# Values estimated by a neural network

Calculations on Hg3OBr4 [P-4m2] (at 300 K) with ML-DFT-r2SCAN yield a monoisotopic lattice thermal conductivity of 0.35 W/mK. Calculations on Y3InO6 [Cmc2_1] (at 300 K) with ML-DFT-r2SCAN yield a monoisotopic lattice thermal conductivity of 3.9 W/mK. With ML-r2SCAN+rVV10, we obtain for NaTeAsS [P1] (temperature: 300) an average lattice thermal conductivity κL at 300 K without isotope scattering (Boltzmann transport equation, r2SCAN) of 0.93 W/mK. Calculations on Na2Mg2GeTe2N2 [P-421c] (at 300 K) with ML-r2SCAN+rVV10 yield a monoisotopic lattice thermal conductivity of 3.05 W/mK. Calculations on Bi7InTi16O44 [P1] (at 300 K) with ML-DFT-r2SCAN yield a monoisotopic lattice thermal conductivity of 1.83 W/mK. Calculations on Rb3LuAs2Pb2O11 [P21] with ML-DFT-r2SCAN yield an average lattice thermal conductivity κL at 300 K without isotope scattering (Boltzmann transport equation, r2SCAN) of 0.66 W/mK. With ML-DFT-r2SCAN, we obtain for La2BiO5 [C2] (temperature: 300) an average lattice thermal conductivity κL at 300 K without isotope scattering (Boltzmann transport equation, r2SCAN) of 2.81 W/mK. With ML-DFT-r2SCAN, we obtain for BaCa7MnSn3S12 [Pnma] (at 300 K) a monoisotopic lattice thermal conductivity of 1.45 W/mK. Calculations on BiScS3 [P21/m] with ML-r2SCAN+rVV10 yield an average lattice thermal conductivity κL at 300 K without isotope scattering (Boltzmann transport equation, r2SCAN) of 3.06 W/mK. Calculations on Ir2Mo3O12 [R-3c] (at 300 K) with ML-r2SCAN+U yield a monoisotopic lattice thermal conductivity of 3.7 W/mK. Calculations on YAsO3 [R-3] (temperature: 300) with ML-r2SCAN+rVV10 yield an average lattice thermal conductivity κL at 300 K without isotope scattering (Boltzmann transport equation, r2SCAN) of 6.6 W/mK. Calculations on ScW2N5 [C2/c] (at 300 K) with ML-DFT-r2SCAN yield a monoisotopic lattice thermal conductivity of 9.2 W/mK. Calculations on Ba3Hf2O7 [I4/mmm] (at 300 K) with ML-r2SCAN+U yield a monoisotopic lattice thermal conductivity of 4.4 W/mK. Calculations on SrBi2O4 [C2/m] (at 300 K) with ML-r2SCAN+rVV10 yield a monoisotopic lattice thermal conductivity of 3.16 W/mK. With ML-DFT-r2SCAN, we obtain for BaMgSbF [P4/nmm] an average lattice thermal conductivity κL at 300 K without isotope scattering (Boltzmann transport equation, r2SCAN) of 3.9 W/mK. With ML-DFT-r2SCAN, we obtain for K4(O2)Br2 [I4/mmm] an average lattice thermal conductivity κL at 300 K without isotope scattering (Boltzmann transport equation, r2SCAN) of 1.18 W/mK. Calculations on Sr2In6Ni3Ge7O28 [P1] (at 300 K) with ML-r2SCAN+U yield a monoisotopic lattice thermal conductivity of 2.74 W/mK. Calculations on Be2Zn3SiS7 [C2] (temperature: 300) with ML-r2SCAN+rVV10 yield an average lattice thermal conductivity κL at 300 K without isotope scattering (Boltzmann transport equation, r2SCAN) of 14.1 W/mK. Calculations on NiMoO4 [P2/c] (at 300 K) with ML-r2SCAN+U yield a monoisotopic lattice thermal conductivity of 8.3 W/mK. Calculations on La2FeInO6 [P2_1/c] (at 300 K) with ML-r2SCAN+U yield a monoisotopic lattice thermal conductivity of 4.1 W/mK. Calculations on Cs2PdRh2S4 [Fmmm] with ML-r2SCAN+rVV10 yield an average lattice thermal conductivity κL at 300 K without isotope scattering (Boltzmann transport equation, r2SCAN) of 2.80 W/mK. With ML-r2SCAN+rVV10, we obtain for Mg16PS15 [Fmm2] an average lattice thermal conductivity κL at 300 K without isotope scattering (Boltzmann transport equation, r2SCAN) of 8.2 W/mK. Calculations on RbAg2Br3 [Cmcm] with ML-DFT-r2SCAN yield an average lattice thermal conductivity κL at 300 K without isotope scattering (Boltzmann transport equation, r2SCAN) of 0.260 W/mK. Calculations on GaAlVF6 [P312] with ML-DFT-r2SCAN yield an average lattice thermal conductivity κL at 300 K without isotope scattering (Boltzmann transport equation, r2SCAN) of 1.41 W/mK. Calculations on Ag2CdGeTe4 [I-4] with ML-r2SCAN+rVV10 yield an average lattice thermal conductivity κL at 300 K without isotope scattering (Boltzmann transport equation, r2SCAN) of 0.81 W/mK. With ML-r2SCAN+rVV10, we obtain for Li2MgSiS4 [I-42m] (temperature: 300) an average lattice thermal conductivity κL at 300 K without isotope scattering (Boltzmann transport equation, r2SCAN) of 12.9 W/mK. With ML-r2SCAN+rVV10, we obtain for ZnSnSbP [I2_12_12_1] (temperature: 300) an average lattice thermal conductivity κL at 300 K without isotope scattering (Boltzmann transport equation, r2SCAN) of 14.1 W/mK. Calculations on AlIn3Ge2O2 [I-42d] with ML-r2SCAN+rVV10 yield an average lattice thermal conductivity κL at 300 K without isotope scattering (Boltzmann transport equation, r2SCAN) of 4.2 W/mK. With ML-DFT-r2SCAN, we obtain for Sr2ThO4 [P4_2/ncm] (at 300 K) a monoisotopic lattice thermal conductivity of 3.05 W/mK. With ML-DFT-r2SCAN, we obtain for Ca3N2 [C2/m] (at 300 K) a monoisotopic lattice thermal conductivity of 3.23 W/mK. With ML-DFT-r2SCAN, we obtain for Cs11Sb3O13 [P1] (at 300 K) a monoisotopic lattice thermal conductivity of 0.37 W/mK. With ML-r2SCAN+rVV10, we obtain for BiAsTe3 [Fdd2] (temperature: 300) an average lattice thermal conductivity κL at 300 K without isotope scattering (Boltzmann transport equation, r2SCAN) of 0.81 W/mK.